| formula | symmetry | functional | net magnetic moment μ [μB per atom] |
|---|---|---|---|
| tetragonal CaBe2N2 | I4/mcm | ML-r2SCAN meta-GGA | 0.000 |
| Ni8Zn3Ru3Sn10 | R3m | ML-OFR2 | 0.000 |